ML-HSE06+SOC gives the interface of Al$_x$Ga$_{1-x}$As (x = 0.375) with GaAs, pseudomorphic on InAs(001) (remark: this method failed a lab check) a VBM of Al$_{0.375}$Ga$_{0.625}$As relative to GaAs of -0.19 eV. ML-HSE06+SOC gives the interface of In$_x$Ga$_{1-x}$As (x = 0.5625) with Al$_{0.625}$Ga$_{0.375}$As$_{0.5}$Sb$_{0.5}$, pseudomorphic on AlAs$_{0.4375}$Sb$_{0.5625}$(001) (remark: this method failed a lab check) a VBM of In$_{0.5625}$Ga$_{0.4375}$As relative to Al$_{0.625}$Ga$_{0.375}$As$_{0.5}$Sb$_{0.5}$ of -0.08 eV.